Estimates from a network trained on simulations for real and hypothetical materials (not simulated directly)

compound	symmetry	system	functional	remark	result
amorphous SiO2/HfO2 with an oxide layer of 75% Nb and 25% Ti	-	-	ML-r2SCAN meta-GGA	a learned potential made the glass; this method failed a lab check; the HfO2 is largely crystalline	ΔVth -0.20 V
amorphous SiC1.5 (2.644 g/cc)	-	-	ML-r2SCAN+rVV10	a learned potential made the glass	Young modulus 261 GPa
Pd9Cu2Rh2Hg2In2Pb	Amm2	(001) surface	ML-RPBE	-	DFT-RPBE adsorption energy E_ads of H -0.2 eV
Ca2LaTaO6	C2/m	-	ML-r2SCAN meta-GGA	-	total (electronic + ionic) dielectric constant 33